According to ML-r2SCAN+rVV10, the (221) surface of Cs3SeF in Pm-3m has a specific surface energy of 0.32 J/m2.